Q: What does ML-r2SCAN+rVV10 shifted to the HSE06 gap give for trigonal Cl6 K1 Pb1 Y1 (#163)?
A: The RI at 589 nm (polarization ⊥ c) is 1.8.

Q: What does ML-r2SCAN+U shifted to the HSE06 gap give for trigonal Ba1 Mo1 Nb1 O6 (#149)?
A: The RI at 589 nm (polarization ⊥ c) is 2.3.

Task: estimate the ML-r2SCAN+rVV10 shifted to the HSE06 gap result for rhombohedral Ca4 Cd1 S5 (#166).
Answer: RI at 589 nm (polarization ⊥ c) 2.3

Task: estimate the ML-r2SCAN+rVV10 shifted to the HSE06 gap result for trigonal F7 In3 Se1 (#156).
Answer: RI at 589 nm (polarization ⊥ c) 1.7

Q: What does ML-r2SCAN shifted to the HSE06 gap+SOC give for CaTlBiF6 (P42nm)?
A: The RI at 589 nm (polarization ⊥ c) is 1.7.

Task: estimate the ML-r2SCAN+rVV10 shifted to the HSE06 gap result for Pb3O2S3 (I4/mmm).
Answer: RI at 589 nm (polarization ⊥ c) 3.6

Q: What does ML-r2SCAN shifted to the HSE06 gap give for rhombohedral Ba1 K2 O8 W2 (#166)?
A: The RI at 589 nm (polarization ⊥ c) is 1.8.

Q: What does ML-r2SCAN shifted to the HSE06 gap give for hexagonal As4 Ba3 Ga1 Na3 (#186)?
A: The RI at 589 nm (polarization ⊥ c) is 3.4.

Task: estimate the ML-r2SCAN+rVV10 shifted to the HSE06 gap result for Fr4ZrGeBr10F2 (I4mm).
Answer: RI at 589 nm (polarization ⊥ c) 1.9

Q: What does ML-r2SCAN+U shifted to the HSE06 gap give for tetragonal F6 Mn1 Na2 (#136)?
A: The RI at 589 nm (polarization ⊥ c) is 1.5.

Task: estimate the ML-r2SCAN+rVV10 shifted to the HSE06 gap result for NaGeAt3 (R3m).
Answer: RI at 589 nm (polarization ⊥ c) 3.8

Q: What does ML-r2SCAN+U shifted to the HSE06 gap give for InFeTi(PSe4)3 (R3c)?
A: The RI at 589 nm (polarization ⊥ c) is 3.0.

Task: estimate the ML-r2SCAN shifted to the HSE06 gap result for trigonal ordered ScSi0.75Ge0.25SbO6 (#156).
Answer: RI at 589 nm (polarization ⊥ c) 1.9

Task: estimate the ML-r2SCAN shifted to the HSE06 gap result for rhombohedral K2 Mn1 O6 Te2 (#166).
Answer: RI at 589 nm (polarization ⊥ c) 2.0

Q: What does ML-r2SCAN shifted to the HSE06 gap give for trigonal Li5 O30 Sb5 Te2 U3 (#163)?
A: The RI at 589 nm (polarization ⊥ c) is 2.0.

Q: What does ML-r2SCAN+U shifted to the HSE06 gap give for CdUNbO6 (P-31c)?
A: The RI at 589 nm (polarization ⊥ c) is 2.2.

Q: What does ML-r2SCAN+rVV10 shifted to the HSE06 gap give for tetragonal Ga1 K1 Se2 (#140)?
A: The RI at 589 nm (polarization ⊥ c) is 2.3.

Q: What does ML-r2SCAN shifted to the HSE06 gap give for AgCuSn2S4 (I-42m)?
A: The RI at 589 nm (polarization ⊥ c) is 3.1.

Q: What does ML-r2SCAN shifted to the HSE06 gap give for tetragonal H3 Li4 S10 Sc3 Sn1 (#122)?
A: The RI at 589 nm (polarization ⊥ c) is 2.5.

Task: estimate the ML-r2SCAN+rVV10 shifted to the HSE06 gap result for rhombohedral Cl6 Ga2 In1 Y1 (#146).
Answer: RI at 589 nm (polarization ⊥ c) 2.1

Task: estimate the ML-r2SCAN shifted to the HSE06 gap result for rhombohedral Ge3 Nd4 S12 (#161).
Answer: RI at 589 nm (polarization ⊥ c) 2.7

Q: What does ML-r2SCAN+rVV10 shifted to the HSE06 gap give for hexagonal As3 La1 Sr3 (#194)?
A: The RI at 589 nm (polarization ⊥ c) is 3.7.

Q: What does ML-r2SCAN+U shifted to the HSE06 gap give for K3VPt3F20 (R-3)?
A: The RI at 589 nm (polarization ⊥ c) is 1.7.

Task: estimate the ML-r2SCAN+rVV10 shifted to the HSE06 gap result for trigonal Ca2 Ra1 Sb2 (#164).
Answer: RI at 589 nm (polarization ⊥ c) 3.4

Task: estimate the ML-r2SCAN shifted to the HSE06 gap result for trigonal Nd2 S2 Se1 (#164).
Answer: RI at 589 nm (polarization ⊥ c) 2.7

Task: estimate the ML-r2SCAN shifted to the HSE06 gap+SOC result for rhombohedral Au3 K3 Rh2 (#166).
Answer: RI at 589 nm (polarization ⊥ c) 3.6

Task: estimate the ML-r2SCAN shifted to the HSE06 gap result for Li8CeBi2O9 (R-3).
Answer: RI at 589 nm (polarization ⊥ c) 2.1

Q: What does ML-r2SCAN+U shifted to the HSE06 gap give for trigonal Co2 F6 Zn1 (#162)?
A: The RI at 589 nm (polarization ⊥ c) is 1.6.

Task: estimate the ML-r2SCAN shifted to the HSE06 gap result for tetragonal Cd1 K2 O4 Si1 (#82).
Answer: RI at 589 nm (polarization ⊥ c) 1.7

Task: estimate the ML-r2SCAN shifted to the HSE06 gap result for trigonal Ba1 I1 Li1 O6 (#149).
Answer: RI at 589 nm (polarization ⊥ c) 1.8

Q: What does ML-r2SCAN+U+rVV10 shifted to the HSE06 gap give for trigonal Cl6 Mg1 Nb1 Rb1 (#149)?
A: The RI at 589 nm (polarization ⊥ c) is 1.8.

Q: What does ML-r2SCAN+rVV10 shifted to the HSE06 gap give for NaLi2CeCl6 (R-3)?
A: The RI at 589 nm (polarization ⊥ c) is 1.6.